According to ML-r2SCAN, Au₅GeY [P4/mmm] has a cohesion energy of 4.0 eV/atom.